Machine-learning estimates, not calculations

zinc (0001)/barium fluoride (111) stack by ML-estimated r2SCAN+rVV10 (remark: this method failed a lab check: a work of adhesion's change between two substrates) → ideal work of separation (W_sep) 0.36 J m-2
strontium disulfide (100)/tetragonal barium titanate (100) interface by ML-estimated r2SCAN+rVV10 → separation work 1.14 J m-2
I-43d Cu15Si4(100) on Fm-3m RbBr(100) by ML-estimated r2SCAN+rVV10 (remark: this method failed a lab check: work of separation) → separation work 0.45 J m-2
ruthenium (0001)/rubidium auride oxide (110) interface by ML-estimated r2SCAN+rVV10 (remark: this method failed a lab check: work of separation) → separation work 0.61 J m-2
Pt5Se4 (001)/LaRu2 (110) interface by ML-estimated r2SCAN+rVV10 → separation work 2.76 J m-2
KPrO2 (10-14)/rhodium(III) oxide (100) interface by ML-estimated r2SCAN+rVV10 → separation work 1.76 J m-2
Bi2Al4O9 (001)/aluminum arsenide (110) interface by ML-estimated r2SCAN+rVV10 → separation work 0.47 J m-2
zinc silicon arsenide (110)/gallium phosphide (110) interface by ML-estimated r2SCAN+rVV10 → separation work 1.93 J m-2